Machine-learning estimates, not calculations

ML-predicted r²SCAN+rVV10 gives Fd$\bar{3}$m SrPd$_{2}$(100)/P6$_{3}$/mmc Hf(0001) an ideal work of separation of 3.4 J/m².
ML-predicted r²SCAN+rVV10 gives Fm-3m PbSe(111) on P-3m1 HfSe2(0001) an ideal work of separation of 0.26 J/m².
ML-predicted r²SCAN+rVV10 gives a Ca(111)/V-terminated SrVO$_{3}$(001) stack (remark: this method has passed no lab check, and failed one on pairs that react) an ideal work of separation of 2.66 J/m².
ML-predicted r²SCAN+rVV10 gives Sb(0001) on Li2SiO3(100) (lithium metasilicate structure) (remark: this method failed a lab check: a work of adhesion's change between two substrates) an ideal work of separation of 0.22 J/m².
ML-predicted r²SCAN+rVV10 predicts that P6/mmm AlB2(0001) on Pnma ThSe2(001) (remark: this method failed a lab check: work of separation) has an ideal work of separation of 1.02 J/m².
ML-predicted r²SCAN+rVV10 predicts that Fm-3m TbTe(100) on P4/nmm TaMoN(001) has an ideal work of separation of 1.15 J/m².
ML-predicted r²SCAN+rVV10 gives Pnnm CrB$_{4}$(101)/P$\bar{4}$3m Cu$_{3}$VSe$_{4}$(100) (remark: this method failed a lab check: work of separation) an ideal work of separation of 1.34 J/m².
ML-predicted r²SCAN+rVV10 gives a Sr(111)/Nb$_{2}$C(0001) stack (remark: this method has passed no lab check, and failed one on pairs that react) an ideal work of separation of 2 J/m².
ML-predicted r²SCAN+rVV10 gives Fm$\bar{3}$m HoAs(100)/Pm$\bar{3}$m SrTiO$_{3}$(110) (remark: this method failed a lab check: work of separation) an ideal work of separation of 1.01 J/m².
ML-predicted r²SCAN+rVV10 predicts that Fm$\bar{3}$m PrH$_{2}$(110)/P$\bar{6}$2m TaN(10$\bar{1}$1) has an ideal work of separation of 2.11 J/m².
ML-predicted r²SCAN+rVV10 gives Pm-3m TbMg(100) on C2/m NbTe2(10-1) an ideal work of separation of 2.15 J/m².
ML-predicted r²SCAN+rVV10 gives P-31m Ta2N(10-10) on Pnma Sr3SiO(010) (remark: this method failed a lab check: work of separation) an ideal work of separation of 2 J/m².
ML-predicted r²SCAN+rVV10 gives Pm$\bar{3}$n V$_{3}$Sb(110)/Fm$\bar{3}$m ZrN(100) an ideal work of separation of 3.95 J/m².
ML-predicted r²SCAN+rVV10 gives Pnma LaInO$_{3}$(110)/R$\bar{3}$ ZnSnF$_{6}$(01$\bar{1}$2) an ideal work of separation of 1.52 J/m².
ML-predicted r²SCAN+rVV10 predicts that Pm-3m FeRh(110) on Fm-3m Be2C(111) (remark: this method failed a lab check: work of separation) has an ideal work of separation of 2.13 J/m².
ML-predicted r²SCAN+rVV10 gives a Fe(110)/VB(101) stack (remark: this method has passed no lab check, and failed one on pairs that react) an ideal work of separation of 4.9 J/m².
ML-predicted r²SCAN+rVV10 gives Fm$\bar{3}$m Ir(111)/R32 Ni$_{3}$S$_{2}$(10$\bar{1}$1) an ideal work of separation of 2.73 J/m².
ML-predicted r²SCAN+rVV10 gives C2/m NbAs$_{2}$(001)/Fd$\bar{3}$m Si(111) (remark: this method failed a lab check: work of separation) an ideal work of separation of 2.71 J/m².
ML-predicted r²SCAN+rVV10 predicts that Fm$\bar{3}$m Co$_{2}$MnSi(111)/P$\bar{3}$m1 Ta$_{2}$C(10$\bar{1}$0) has an ideal work of separation of 5.2 J/m².
ML-predicted r²SCAN+rVV10 predicts that a TiN(001)/ReO$_{3}$(110) stack (remark: this method has passed no lab check, and failed one on pairs that react) has an ideal work of separation of 1.45 J/m².
ML-predicted r²SCAN+rVV10 predicts that Fd$\bar{3}$m LaNi$_{2}$(111)/Cmcm HfSi$_{2}$(010) has an ideal work of separation of 3.21 J/m².
ML-predicted r²SCAN+rVV10 gives Pm-3m Sc3InN(110) on Pm-3m Cu3Au(110) an ideal work of separation of 2.93 J/m².
ML-predicted r²SCAN+rVV10 gives Pnma Cr$_{3}$C$_{2}$(100)/Pnma CaZrO$_{3}$(010) (remark: this method failed a lab check: work of separation) an ideal work of separation of 2.23 J/m².
ML-predicted r²SCAN+rVV10 predicts that P6/mmm YSi2(10-11) on Im-3m Li(110) has an ideal work of separation of 1.47 J/m².